Estimates from a network trained on simulations for real and hypothetical materials (not first-principles results).

Ag2La2Ti3O10 (I4/mmm) was studied in ML-r2SCAN, where its absolute infrared intensity of the most intense band equals 5973 km/mol.
Within ML-r2SCAN, RbSb$_{4}$N$_{7}$ (Pnma) is found to have an absolute infrared intensity of the most intense band of 3143 km/mol.
Within ML-r2SCAN+rVV10 and r2SCAN, tricalcium diphosphide (P$\bar{3}$m1) is found to have an absolute infrared intensity of the most intense band of 1299 km/mol.
ZnMnP$_{4}$O$_{12}$ (C2/c) was studied in ML-r2SCAN+U and HSE06, where its absolute infrared intensity of the most intense band equals 2345 km/mol.